{"compound": "TiTl on amorphous ZrO2 with 2 O/nm² between them", "method": "ML-r²SCAN", "remark": "a learned potential made the glass", "unrelaxed work of separation [J/m^2]": 2.75}
{"compound": "CdGa deposited on a-HfSiO4, with 2 interfacial O atoms per nm²", "method": "ML-r²SCAN", "remark": "a learned potential made the glass", "unrelaxed work of separation [J/m^2]": 1.19}